Estimates for ideal, clean interfaces

Compound  Functional  Remark  Interfacial work of separation [J/m^2]
niobium(110) coating on dinickel boride (101) (CuAl2 structure)  ML-predicted r2SCAN+rVV10  this method has passed no lab check, and failed one on pairs that react  4.61
F-43m NiMnSb(110) on Pnma YCuS2(100)  ML-predicted r2SCAN+rVV10  this method failed a lab check: work of separation  0.81
hafnium nitride (100) (Fm-3m)/Na₃OCl(110) (Pm-3m)  ML-predicted r2SCAN+rVV10  this method failed a lab check: work of separation  0.75
zirconium dihydride (101) (I4/mmm)/Cu₂HgGeS₄(110) (I-42m)  ML-predicted r2SCAN+rVV10  this method failed a lab check: work of separation  1.37
P63/mmc PdTe(10-11) on Pmn21 AgCd2GaS4(010)  ML-predicted r2SCAN+rVV10  this method failed a lab check: work of separation  0.79
YMg(100) (Pm-3m)/tricalcium tungstate (10-1) (P2₁/c)  ML-predicted r2SCAN+rVV10  this method failed a lab check: work of separation  1.94
thulium(10-10) (P6₃/mmc)/LaNi₂(111) (Fd-3m)  ML-predicted r2SCAN+rVV10  -  2.48
P63/mmc Ti2GaN(0001) on P-3m1 CaCd2P2(10-11)  ML-predicted r2SCAN+rVV10  this method failed a lab check: work of separation  2.77
silver(001) coating on indium oxide (11−20) (corundum structure)  ML-predicted r2SCAN+rVV10  this method failed a lab check: a work of adhesion's change between two substrates  1.12
zirconium nitride (100) (Fm-3m)/V₃Sb(100) (Pm-3n)  ML-predicted r2SCAN+rVV10  -  2.94
Cu₃Al(100) (Pmmn)/HZO(101) (P-1) [baddeleyite (-101)]  ML-predicted r2SCAN+rVV10  this method failed a lab check: work of separation  1.39
zirconium(10-10) (P6₃/mmc)/aluminum antimonide (100) (F-43m)  ML-predicted r2SCAN+rVV10  this method failed a lab check: work of separation  2.9
cobalt monosilicide (111) (P2₁3)/platinum(111) (Fm-3m)  ML-predicted r2SCAN+rVV10  -  4.26
Fm-3m Pt(100) on C2/m Ni3Sn4(100)  ML-predicted r2SCAN+rVV10  -  3.84
tungsten disilicide (110) (I4/mmm)/Ni₂In₃(0001) (P-3m1)  ML-predicted r2SCAN+rVV10  -  2.29
NbRh₃(100) (Pm-3m)/gallium arsenide (110) (F-43m)  ML-predicted r2SCAN+rVV10  this method failed a lab check: work of separation  2.97